Machine-learning estimates, not calculations

| Formula | Symmetry | System | Theory | Remark | Result |
|---|---|---|---|---|---|
| zinc-blende Si0.5Ge0.5 | - | Be–Sb defect pair (Be_i–Sb_Si), alloy with ordered site occupancy | ML-estimated HSE | - | binding energy of the complex (isolated defects minus complex) for Fermi energy at mid-gap 0.22 eV |
| aluminum arsenide | - | W hopping between interstitial positions, +2 charge state | ML-estimated r²SCAN | - | migration barrier 1.46 eV |
| polar orthorhombic hafnium oxide | Pca21, #29 | Lu–Ca defect pair (Lu_Hf–Ca_Hf) | surrogate HSE | shallow levels aren't counted | (0/−1) level relative to the valence band maximum 0.89 eV |
| β-gallium oxide | - | diffusion of the W_Ga-V_Ga complex, -2 charge state | surrogate r²SCAN | - | migration barrier 2.86 eV |
| silicon | - | vacancy–Ag defect pair (V_Si–Ag_Si) | estimated HSE | - | binding energy of the complex (isolated defects minus complex) for Ag_Si^0 + V_Si^0 → (Ag_Si–V_Si)^0 3.02 eV |
| germanium | - | Mn–B defect pair (Mn_i–B_Ge) | estimated HSE | - | binding energy of the complex (isolated defects minus complex) for Fermi energy at the conduction band edge 0.34 eV |
| gallium nitride | - | Cl–Re defect pair (Cl_i–Re_Ga) | ML-predicted HSE | - | binding energy of the complex (isolated defects minus complex) for Re_Ga^+1 + Cl_i^0 → (Re_Ga–Cl_i)^+1 1.2 eV |
| α-quartz germanium dioxide | P3121, #152 | Co–vacancy defect pair (Co_i–V_Ge) | estimated HSE | - | binding energy of the complex (isolated defects minus complex) for V_Ge^-4 + Co_i^+1 → (V_Ge–Co_i)^-3 4.54 eV |